Estimates from a network trained on simulations:

Crystal, Theory, Remark, W_sep [J m-2]
"SrCaSi(100) with a Na(100) overlayer, coincidence cell 2", ML-r²SCAN+rVV10, this method failed a lab check, 0.54
hexagonal GaN(11-20) with a ZnSiAs2(100) overlayer, ML-r²SCAN+rVV10, this method failed a lab check, 1.15
CrGe2(10-10) (P6222) with a BaO(100) overlayer, ML-r²SCAN+rVV10, this method failed a lab check, 1.26
P-3m1 CaO2H2(0001) on I41/a CaMoO4(101), ML-r²SCAN+rVV10, this method failed a lab check, 0.75
tetragonal YSi2(001) with a FePt(100) overlayer, ML-r²SCAN+rVV10, this method failed a lab check, 4.49
I4/m Nb5Se4(110) on Fm-3m HgF2(110), ML-r²SCAN+rVV10, this method failed a lab check, 1.96
PrNbO4(010) with a ScVO4(101) overlayer, ML-r²SCAN+rVV10, this method failed a lab check, 1.05
MgSe(100) with an IrP3(110) overlayer, ML-r²SCAN+rVV10, this method failed a lab check, 0.89
P4/mmm FeNi(001) on P213 RuGe(100), ML-r²SCAN+rVV10, this method failed a lab check, 4.14
P6/mmm SrPd5(11-21) on P21/c ZnAs2(100), ML-r²SCAN+rVV10, this method failed a lab check, 2.07
hexagonal MoTe2(0001) with a SrHg(100) overlayer, ML-r²SCAN+rVV10, this method failed a lab check, 0.77
LaNi2(111) with a MgPd(100) overlayer, ML-r²SCAN+rVV10, this method failed a lab check, 3.14
TlInSe2(110) with a Sr3Sn2O7(100) overlayer, ML-r²SCAN+rVV10, this method failed a lab check, 0.42
Fd-3m ScNi2(111) on I-43m Pd16S7(110), ML-r²SCAN+rVV10, this method failed a lab check, 4.08
hexagonal MoTe2(0001) with a CrB4(100) overlayer, ML-r²SCAN+rVV10, this method failed a lab check, 1.39
TaAs(101) with a Ti3InN(111) overlayer, ML-r²SCAN+rVV10, this method failed a lab check, 3.79
PdS2(001) with a KBr(100) overlayer, ML-r²SCAN+rVV10, this method failed a lab check, 0.28
YScO3(100) with an YVO4(100) overlayer, ML-r²SCAN+rVV10, this method failed a lab check, 1.88
Na2Te(111) with a SrSnO3(010) overlayer, ML-r²SCAN+rVV10, this method failed a lab check, 1.14
ZrGeTe4(010) with a WSe2(0001) overlayer, ML-r²SCAN+rVV10, this method failed a lab check, 0.23
Cmcm SrSn(010) on P41212 SiO2(001), ML-r²SCAN+rVV10, this method failed a lab check, 2.01
Pnma GeS(100) on P42/mnm SnO2(100), ML-r²SCAN+rVV10, this method failed a lab check, 0.41
I-42d AgGaS2(101) on P42/ncm AuI(001), ML-r²SCAN+rVV10, this method failed a lab check, 0.22
BiTaO4(010) with a Ta2GaC(0001) overlayer, ML-r²SCAN+rVV10, this method failed a lab check, 1.91